Estimates for ideal, clean interfaces

surrogate r²SCAN+rVV10 run on cubic BN (100) on a CaCN₂ (01-12) substrate finished: W_sep = 1.81 J/m^2
surrogate r²SCAN+rVV10 run on La₂BiO₂ (101) on an YB₄ (100) substrate finished: W_sep = 2.18 J/m^2
surrogate r²SCAN+rVV10 run on Ir₃Si (110) on a TiO₂ (101) [I4₁/amd] substrate (remark: this method failed a lab check: work of separation) finished: W_sep = 1.57 J/m^2
surrogate r²SCAN+rVV10 run on P4/mmm TiAl(001) on Pm-3n W(100) finished: W_sep = 5.4 J/m^2